Machine-learning estimates, not calculations

compound, functional, remark, work of separation [J/m^2]
YCo₅(10-10) with a SrAg₅(0001) overlayer, ML-r2SCAN+rVV10, -, 2.77
NbAs(101) with a Nb₄N₅(100) overlayer, ML-r2SCAN+rVV10, -, 2
AlN(11-20) with a HoHg(110) overlayer, ML-r2SCAN+rVV10, this method failed a lab check: work of separation, 1.84
Zr₂Ni(101) with a SrMg(100) overlayer, ML-r2SCAN+rVV10, -, 2.17
Cu(001)/TiO2-terminated cubic perovskite-structured SrTiO₃(001), ML-r2SCAN+rVV10, this method failed a lab check: a work of adhesion's change between two substrates, 1.23
SrSnO₃(001) with a NbFeSb(110) overlayer, ML-r2SCAN+rVV10, -, 2.27
Li₂Te(111) with a Cu₂HgSiSe₄(010) overlayer, ML-r2SCAN+rVV10, -, 0.34
Ibam SiS2(110) on P4/nmm PrOCl(001), ML-r2SCAN+rVV10, -, 0.24
Na₂PtO₂(001) with a hexagonal CdSe(10-10) overlayer, ML-r2SCAN+rVV10, -, 0.46
Ta₂C(10-10) with a TiTe₂(0001) overlayer, ML-r2SCAN+rVV10, -, 1.99
CaMg₂Bi₂(0001) with a CdO(100) overlayer, ML-r2SCAN+rVV10, -, 1.31
Cu₂ZnSiS₄(010) with a Pd₂B(010) overlayer, ML-r2SCAN+rVV10, this method failed a lab check: work of separation, 1.05
CuAu(101)/Mo-terminated A15-structured Mo₃Si(001), ML-r2SCAN+rVV10, "this method has passed no lab check, and failed one on pairs that react", 3.17
Ti₃Al(0001) with a Sc₂C(0001) overlayer, ML-r2SCAN+rVV10, -, 3.14
rhombohedral BaTiO₃(11-20) with a Ni(110) overlayer, ML-r2SCAN+rVV10, this method failed a lab check: work of separation, 1.4
monoclinic MoTe₂(001) with a MoP(0001) overlayer, ML-r2SCAN+rVV10, -, 2.21
YZn(100) with a Hf₂Si(001) overlayer, ML-r2SCAN+rVV10, -, 3.19
Sr₂ZnN₂(001) with a Bi₄Se₃(0001) overlayer, ML-r2SCAN+rVV10, this method failed a lab check: work of separation, 0.65
K₃AuO(110) with a PtSn₂(110) overlayer, ML-r2SCAN+rVV10, this method failed a lab check: work of separation, 0.66
Cmcm YSi(010) on R-3m KLaS2(0001), ML-r2SCAN+rVV10, this method failed a lab check: work of separation, 0.28
WSe₂(0001) with a LaPt₂(111) overlayer, ML-r2SCAN+rVV10, this method failed a lab check: work of separation, 1.2
SeO₂(100) with a LiTl(110) overlayer, ML-r2SCAN+rVV10, this method failed a lab check: work of separation, 1.07
PdCoO₂(01-12) with a MnAs(10-10) overlayer, ML-r2SCAN+rVV10, -, 1.44
AlP(110) with a Bi₂GeTe₄(0001) overlayer, ML-r2SCAN+rVV10, -, 0.31
CuAlS₂(110) with a Co₂B(211) overlayer, ML-r2SCAN+rVV10, this method failed a lab check: work of separation, 1.67
Pm-3m LuMg(100) on I4/mcm Hf2Ge(101), ML-r2SCAN+rVV10, -, 2.74
Ce(111)/C(001) (diamond type), ML-r2SCAN+rVV10, this method failed its lab check, 3.73
Nb(110)/CrB-structured TaB(111), ML-r2SCAN+rVV10, "this method has passed no lab check, and failed one on pairs that react", 4.76
P21212 Pd7Se4(010) on Pmmn Cu3Sn(100), ML-r2SCAN+rVV10, -, 2.16
Cu₂GeTe₃(010) with a Ti₃Al(20-21) overlayer, ML-r2SCAN+rVV10, -, 2.28
KTbS₂(0001) with a Ge(111) overlayer, ML-r2SCAN+rVV10, -, 0.36
Sr₂Nb₂O₇(010) with a K₂PtCl₆(110) overlayer, ML-r2SCAN+rVV10, -, 0.25